# Neural-network predictions for materials that may not exist

Crystal, Space group, Case, Theory, Remark, Result
Im-3m V(110) on F-43m SiC(110), -, -, ML-r2SCAN+rVV10 with HSE06 band edges, this method failed a lab check, Schottky barrier to the conduction band 0.42 eV
orthorhombic ZrAgRbS3, "Cmcm, #63", Sm incorporated on the Ag sublattice, ML-r2SCAN with HSE06 band edges, further charges may be stable; 4f levels left out, E(+/0) - E_VBM 1.66 eV